Surrogate-model predictions

* monoclinic HfO2 (#14), C_Hf–Se_O center: estimated HSE06 (remark: shallow levels aren't counted) transition level above valence band (+6/+4) 0.69 eV
* alpha-quartz GeO2 (P3121), Sc on Ge's site next to Ta on Ge's site: surrogate HSE06 (remark: shallow levels aren't counted) transition level above valence band (+1/0) 1.08 eV